# Properties predicted by machine learning for materials that may not exist

[ML-DD-RSH-CAM] BaY3Si8CN13 [P3], antisite N on the C sublattice (remark: further charges may be stable): charge-state transition level (+1/0) referenced to the VBM = 4.11 eV
[ML-r2SCAN meta-GGA] Mn4AlSnGe (manganese aluminum tin germanide) [P4/nmm]: estimated bandgap energy = 0.00 eV
[ML-r2SCAN+rVV10 with HSE06 band edges] Pd(111) contact to 1L PtTe2 (remark: this method failed a lab check): Schottky barrier height for electrons = 1.03 eV
[ML-r2SCAN+rVV10] In0.19Sb0.32Te0.1Se0.39 glass (remark: a learned potential made the glass): elastic modulus = 27.2 GPa
[ML-HSE06 hybrid DFT] WBaO4 (tungsten barium oxide) [I4_1/amd], (100) surface plane, from the bulk band edges: VBM depth below vacuum = 8.29 eV
[ML-r2SCAN meta-GGA] Gd3SnS2 (gadolinium tin sulfide) [Pmma], (100) surface plane: E_vac − E_F = 3.17 eV
[ML-r2SCAN meta-GGA] Nd2SnS4 (neodymium tin sulfide) [I-42d], (110) surface plane: surface energy per unit area = 0.52 J/m^2
[ML-HSE06 hybrid DFT] SrY2O4 (strontium yttrium oxide) [Pnma]: estimated bandgap energy = 5.34 eV
[ML-r2SCAN meta-GGA] a-Al2O3 with a Zr3W overlayer, with 2 interfacial O atoms per nm² (remark: a learned potential made the glass): work of separation with slabs frozen at the interface geometry = 3.29 J/m^2
[an ML model of a dielectric-dependent hybrid + SOC] KTa0.25Nb0.75O3/K0.5Na0.5Ta0.75Nb0.25O3 on La0.5Y0.5ScO3(001) (remark: this method failed a lab check): conduction band offset ΔE_c (positive if lower in KTa0.25Nb0.75O3) = 0.43 eV
[ML-r2SCAN meta-GGA] a-Al2O3 with a Pt3Ni overlayer (remark: a learned potential made the glass): work of separation with slabs frozen at the interface geometry = 1.38 J/m^2
[ML-r2SCAN meta-GGA] Ir [Fm-3m], Cu at infinite dilution: ΔH_sol (elemental solute reference) = 0.48 eV
[an ML model of a dielectric-dependent hybrid + SOC] La0.5Y0.5ScO3/La0.5Y0.5Al0.25Sc0.75O3 heterojunction, coherently strained to (001)-oriented SrTiO3 (remark: this method failed a lab check): valence band offset ΔE_v (positive if lower in La0.5Y0.5Al0.25Sc0.75O3) = 0.00 eV
[ML-r2SCAN meta-GGA] Sn [Fd-3m], dilute Si solute: ΔH_sol (elemental solute reference) = 0.75 eV
[ML-r2SCANh] BaGa2SeS3 [Cc] (remark: without LO-TO splitting): highest phonon wavenumber at q = 0 (without LO–TO splitting) = 394 cm-1
[ML-HSE06 hybrid DFT] Cs3Ag3As2 (cesium silver arsenide) [R-3m], interstitial Ag (remark: further charges may be stable): charge-state transition level (+1/0) referenced to the VBM = 1.63 eV
[ML-r2SCAN meta-GGA] Mg2Ge3S8 [Pmn2_1], temperature: 300: average lattice thermal conductivity κ_L at 300 K without isotope scattering (Boltzmann transport equation, r2SCAN) = 3.8 W m⁻¹ K⁻¹
[ML-r2SCAN meta-GGA] Y2AlRu5B2 (yttrium aluminum ruthenium boride) [Immm]: plasma energy = 3.63 eV
[ML-r2SCAN+rVV10 with HSE06 band edges] HgCdTe2(100) [P-4m2] [zincblende (110)]/Te(10-10) [P3_121] junction: valence band offset ΔE_v (positive if lower in Te) = -0.29 eV
[ML-r2SCAN meta-GGA] Li8TaNb7O24 (lithium tantalum niobium oxide) [R3], neutral O-site vacancy, at the O-rich extreme: ΔE_f = 6.16 eV
[ML-r2SCAN+rVV10] La2CuSb4 (lanthanum copper antimonide) [P-4m2]: shear modulus of elasticity = 34.8 GPa
[ML-HSE06 hybrid DFT] B15H14F2N2O [P2_12_12]: estimated bandgap energy = 4.85 eV
[ML-r2SCAN meta-GGA] SrYPd2In4 intermetallic [Amm2]: formation energy per atom = -0.70 eV/atom
[ML-r2SCAN+U] Mg3LaMn2Ti2O12 [P1]: CBM effective mass = 2.20 m_e
[ML-r2SCAN meta-GGA] Li3Y3TiS8 (lithium yttrium titanium sulfide) [R-3m]: compression modulus = 45.6 GPa
[ML-r2SCAN meta-GGA] Hf2Ti3N4 [P-3m1], neutral Ti vacancy, Ti-rich: ΔE_f = 2.62 eV
[an ML model of a learned potential] Si0.53Y0.24La0.23O1.77 glass: mass density (ρ) = 4.07 g/cm^3
[ML-DD-r2SCANH with spin-orbit coupling] Mg2Co3SbMo3N12 [Imm2]: estimated bandgap energy = 1.59 eV
[ML-r2SCAN meta-GGA] CaZnP14 (calcium zinc phosphide) [Pnma]: formation energy per atom = -0.25 eV/atom
[ML-r2SCAN+rVV10 with HSE06 band edges] Pb(100) [Fm-3m] on top of Ca3SnO(100) [Pm-3m], lattice match 2 (remark: this method failed a lab check): Schottky barrier height for electrons = 0.79 eV
[ML-r2SCAN meta-GGA] Mg5P3I [Pmma], (111) surface plane: VBM depth below vacuum = 4.49 eV
[ML-r2SCAN+rVV10 with HSE06 band edges] HfTe2 contact to 1L InSe (remark: this method failed a lab check): Schottky barrier height for electrons = 0.81 eV